Surrogate-model predictions

We ran ML-predicted HSE06 hybrid DFT on the complex formed by F in an interstitial position and an Al atom occupying a Ga lattice site in beta-Ga2O3 (remark: shallow levels aren't counted) and found that its ε(0/−) − Ev is 1.37 eV.
When Se on N's site next to interstitial Si in Si2N2O in Cmc21 is calculated with ML-estimated HSE06 hybrid DFT, the binding energy Eb for Se_N[+] + Si_i[2+] -> (Se_N-Si_i)[3+] (positive if bound) is -1.74 eV.
We ran surrogate HSE06 hybrid DFT on the complex formed by Na in an interstitial position and Zn on a lattice site in Si and found that its binding energy Eb for Zn_Si[−] + Na_i[+] -> (Zn_Si-Na_i)[0] (positive if bound) is 0.75 eV.
We ran estimated HSE06 hybrid DFT on the complex formed by a vacancy on the Al sublattice and a Li atom occupying an Al lattice site in AlN (remark: shallow levels aren't counted) and found that its ε(3−/4−) − Ev is 3.18 eV.
When the complex formed by a W atom occupying a Zr lattice site and an Al atom occupying a Zr lattice site in monoclinic ZrO2 in #14 is calculated with ML-predicted HSE06 hybrid DFT, the binding energy Eb for Al_Zr[0] + W_Zr[2+] -> (Al_Zr-W_Zr)[2+] (positive if bound) is 0.36 eV.
We ran estimated HSE06 hybrid DFT on the complex formed by a Cl atom occupying an As lattice site and a Be atom occupying a Ga lattice site in GaAs and found that its binding energy Eb for EF at midgap (positive if bound) is 0.89 eV.
We ran ML-predicted HSE06 hybrid DFT on the complex formed by a P atom occupying a Hf lattice site and a Lu atom occupying a Hf lattice site in monoclinic HfO2 in #14 and found that its binding energy Eb for EF at the CBM (positive if bound) is -0.38 eV.
We ran ML-estimated HSE06 hybrid DFT on the complex formed by a Te atom occupying an O lattice site and a B atom occupying a Si lattice site in quartz (SiO2) in #154 and found that its binding energy Eb for B_Si[0] + Te_O[0] -> (B_Si-Te_O)[0] (positive if bound) is 3.08 eV.
When Sn on Ga's site next to Te on N's site in wurtzite GaN in P63mc is calculated with ML-HSE06 hybrid DFT (remark: shallow levels aren't counted), the ε(2+/+) − Ev is 3.16 eV.
When V_C-mediated Sn_C diffusion in 3C-SiC (charge state -1) is calculated with ML-predicted r2SCAN meta-GGA, the migration barrier is 5.71 eV.
We ran ML-predicted HSE06 hybrid DFT on the complex formed by vanadium in an interstitial position and a C atom occupying a Si lattice site in zincblende Si0.5Ge0.5 (modeled as an ordered alloy) (remark: shallow levels aren't counted) and found that its Ec − ε(+/0) is 0.35 eV.
We ran estimated HSE06 hybrid DFT on the complex formed by Na in an interstitial position and a C atom occupying an Al lattice site in sapphire (Al2O3) (remark: shallow levels aren't counted) and found that its ε(3+/2+) − Ev is 0.17 eV.